Output of a DFT surrogate for known or invented materials (not calculations)

We ran ML-r2SCAN+U+rVV10 and HSE06 on Br3TlV (No. 194) and found that its high-frequency dielectric constant is 4.14. We ran ML-HSE on Ag2F9LiNi3 (No. 148) and found that its high-frequency dielectric constant is 2.59. We ran ML-r²SCAN on BeLu2O4 (No. 62) and found that its high-frequency dielectric constant is 3.65. When BaGa2O12Sr3Ta2 (No. 201) is calculated with ML-r²SCAN, the high-frequency dielectric constant is 4.31.